Learned estimates of DFT results for materials that may not exist:

With ML-r2SCAN, we obtain for Zn7Te6S (R3m) a high-frequency dielectric constant ε_∞ (r2SCAN) of 7.50.
With ML-r2SCAN, we obtain for RbSc(SeO3)2 (R-3m) an electronic part of the relative permittivity (ε_el) of 3.11.
With ML-r²SCAN and r²SCAN+rVV10, we obtain for Ca4AsNTe (Cmcm) an electronic part of the relative permittivity (ε_el) of 6.94.
With ML-r²SCAN and r²SCAN+rVV10, we obtain for P2O5 (Pnma) an electronic part of the relative permittivity (ε_el) of 2.59.
Calculations on CaTiW2O9 (P4mm) with ML-r2SCAN yield an electronic part of the relative permittivity (ε_el) of 4.89.
With ML-r²SCAN and r²SCAN+rVV10, we obtain for Cs10Ge4Te3 (R3m) an electronic part of the relative permittivity (ε_el) of 4.75.
With ML-r²SCANh, we obtain for K2ZnTiSe4 (P-31c) an electronic part of the relative permittivity (ε_el) of 5.07.
Calculations on SrMg14ZnO16 (P4/mmm) with ML-r2SCAN yield an electronic part of the relative permittivity (ε_el) of 3.18.